Approximate values: calculated results with some random noise added.

Approximate HSE06 predicts the binding energy (positive if they attract) (between neutral defects) for Be on Al's site next to Ti on Al's site in wurtzite AlN (P63mc) to be 3.46 eV.
Method: approximate HSE06; property: binding energy (positive if they attract) (between neutral defects); structure: a pair made of a H interstitial and a H interstitial (H_i–H_i) in CuAu-I ordered In0.5Ga0.5As (P-4m2, atomically ordered alloy); value: 1.60 eV.
In this work, the binding energy (positive if they attract) (between neutral defects) for a pair made of a N substitutional on O and an As substitutional on Ge (N_O–As_Ge) in rutile GeO2 at the approximate HSE06 level is 2.5 eV.
Density functional theory with approximate HSE06 puts the binding energy (positive if they attract) (between neutral defects) for a pair made of a Sc substitutional on Ga and a B substitutional on Ga (Sc_Ga–B_Ga) in hexagonal GaN at 0.4 eV.
Going by approximate HSE06, the binding energy (positive if they attract) (between neutral defects) for a pair made of a S substitutional on As and a Be substitutional on Ga (S_As–Be_Ga) in zinc-blende GaAs (F-43m) should be 1.8 eV.
The value we adopt for the approximate HSE06 binding energy (positive if they attract) (between neutral defects) of a pair made of a vacancy on the Al sublattice and a Te substitutional on As (V_Al–Te_As) in cubic AlAs (remark: v_Al can rearrange into a lower defect) is 1.98 eV.
If approximate HSE06 is used for a pair made of an In substitutional on Zn and a F substitutional on O (In_Zn–F_O) in B4 ZnO, the resulting binding energy (positive if they attract) (between neutral defects) is -0.6 eV.
What does approximate HSE06 give for the binding energy (positive if they attract) (between neutral defects) of Ga on Al's site next to Hf on Al's site in wurtzite AlN (P63mc)? about -0.42 eV.
Next is a pair made of a H interstitial and substitutional Si (H_i–Si_Ge) in Ge-I, where approximate HSE06 puts the binding energy (positive if they attract) (between neutral defects) at -0.55 eV.
Applied to a pair made of a Cu interstitial and a N substitutional on O (Cu_i–N_O) in alpha-Al2O3 (R-3c), approximate HSE06 gives the binding energy (positive if they attract) (between neutral defects) as about 6.08 eV.
In this work, the binding energy (positive if they attract) (between neutral defects) for B on Si's site next to Ge on Si's site in α-quartz SiO2 (P3221) at the approximate HSE06 level is about -0.04 eV.
Here the binding energy (positive if they attract) (between neutral defects) for Zr on Hf's site next to interstitial Li in monoclinic HfO2 (P21/c) (remark: some electrons of Zr_Hf–Li_i(0) may be the host's own) is given by approximate HSE06 as about 0.17 eV.
Our approximate HSE06 estimate of the binding energy (positive if they attract) (between neutral defects) for a pair made of a Sn substitutional on Ge and a Sn substitutional on Ge (Sn_Ge–Sn_Ge) in zinc-blende Si0.5Ge0.5 (atomically ordered alloy) (remark: Sn_Ge–Sn_Ge(0) can rearrange into a lower defect; Sn_Ge(0) can rearrange into a lower defect) is about 0.1 eV.
